Output of a DFT surrogate for possibly hypothetical materials (not simulated directly):

Calculations on the (201) surface of LiBaAs (lithium barium arsenide) (C2/m, #12) (from the bulk band edges) with ML-HSE06 yield an ionization potential of 2.91 eV.

With ML-r2SCAN+rVV10, we obtain for BiAs$_3$O$_6$ (10-2) (P2$_1$/m, #11) (from the bulk band edges) an ionization potential of 5.66 eV.

Calculations on the (100) surface of Hg6BrCl3O2 (P-1) (from the bulk band edges) with ML-r2SCAN+rVV10 yield an ionization potential of 6.46 eV.

Calculations on Cd$_2$Ca$_2$GeTeP$_4$ (11-20) (P3m1, #156) (from the bulk band edges) with ML-HSE06 yield an ionization potential of 4.30 eV.

Calculations on the (100) surface of SnP2O3Br8 (P-1) (from the bulk band edges) with ML-r2SCAN+rVV10 yield an ionization potential of 6.92 eV.

With ML-r2SCAN, we obtain for SrB$_2$Se$_4$ (010) (P2$_1$/c, #14) (from the bulk band edges) an ionization potential of 5.33 eV.

With ML-HSE06, we obtain for the (10-14) surface of MgZnO2 (R-3m) (from the bulk band edges) an ionization potential of 6.05 eV.

With ML-HSE06, we obtain for the (100) surface of In$_3$AlSb$_4$ (indium aluminum antimonide) (P-43m, #215) (from the bulk band edges) an ionization potential of 4.65 eV.